Surrogate-model predictions

Fm-3m Au(100) on Fd-3m YPt2(111)
functional: estimated r²SCAN+rVV10
work of separation: 3.34 J/m²

LiAlO2(100) covered by Ce(111)
functional: estimated r²SCAN+rVV10
remark: this method failed a lab check: a work of adhesion's change between two substrates
work of separation: 0.63 J/m²

Gd2BiO2(103)/TaRu(101) stack
functional: estimated r²SCAN+rVV10
work of separation: 2.67 J/m²

Rh(111)/La2GeI2(0001) stack
functional: estimated r²SCAN+rVV10
remark: this method failed a lab check: work of separation
work of separation: 0.52 J/m²

RbHoO2(0001)/BAs(111)A stack
functional: estimated r²SCAN+rVV10
work of separation: 0.42 J/m²

TaN(11-20) (P-6m2)/V2C(010) stack
functional: estimated r²SCAN+rVV10
work of separation: 5.11 J/m²

F-43m InP(110) on Fm-3m Rb2Se(110)
functional: estimated r²SCAN+rVV10
work of separation: 0.62 J/m²

C2/m TaTe2(20-1) on P-3m1 PdTe2(0001)
functional: estimated r²SCAN+rVV10
work of separation: 0.39 J/m²

Ti(0001) on CoSi2(110) (fluorite structure)
functional: estimated r²SCAN+rVV10
remark: this method has passed no lab check, and failed one on pairs that react
work of separation: 4.61 J/m²

CaZnF4(001)/cubic HfO2(110) stack
functional: estimated r²SCAN+rVV10
work of separation: 1.6 J/m²

Co2FeAl(110)/orthorhombic CsPbBr3(010) stack
functional: estimated r²SCAN+rVV10
remark: this method failed a lab check: work of separation
work of separation: 1.04 J/m²

Zr(0001)/ZnSnP2(101) stack
functional: estimated r²SCAN+rVV10
remark: this method failed a lab check: work of separation
work of separation: 2.99 J/m²